## ScZr3Al8 [R3m]
ML-r2SCAN results
electron-phonon resistivity at 300 K: 38.6 uOhm cm

## V5Ga4Fe16C11 [P-1]
ML-r2SCAN results
electron-phonon resistivity at 300 K: 114 uOhm cm

## LaFe3Mo12S25 [Pm]
ML-r2SCAN results
electron-phonon resistivity at 300 K: 289 uOhm cm

## LaCu3Si2 [C2/m]
ML-r2SCAN results
electron-phonon resistivity at 300 K: 29.4 uOhm cm

## CaTi2Ge2MoN11 [Amm2]
ML-r2SCAN results
electron-phonon resistivity at 300 K: 96 uOhm cm

## CaAl2 [Fd-3m]
ML-r2SCAN results
electron-phonon resistivity at 300 K: 10.9 uOhm cm

## Fe13Ni3 [Amm2]
ML-PBEsol with spin–orbit coupling results
electron-phonon resistivity at 300 K: 9.6 uOhm cm

## Nb2B3Sb [Cmmm]
ML-PBEsol with spin–orbit coupling results
electron-phonon resistivity at 300 K: 20.3 uOhm cm

## Co3BeSi4 [R-3m]
ML-r2SCAN results
electron-phonon resistivity at 300 K: 10.3 uOhm cm

## Ti6Si2C [P-62m]
ML-r2SCAN results
electron-phonon resistivity at 300 K: 23.7 uOhm cm

## CoNi3Zn5 [I4mm]
ML-PBEsol results
electron-phonon resistivity at 300 K: 8.6 uOhm cm

## Sc6TaN7 [P-1]
ML-r2SCAN results
electron-phonon resistivity at 300 K: 18.6 uOhm cm

## ScGaGe [Cmcm]
ML-r2SCAN results
electron-phonon resistivity at 300 K: 21.4 uOhm cm

## Y3Pt2Ge4 [C2/m]
ML-r2SCAN results
electron-phonon resistivity at 300 K: 55 uOhm cm

## NaCaLa6O2 [P-62c]
ML-r2SCAN results
electron-phonon resistivity at 300 K: 114 uOhm cm

## Hf20Sb6Te3As9Se2 [P312]
ML-r2SCAN results
electron-phonon resistivity at 300 K: 50 uOhm cm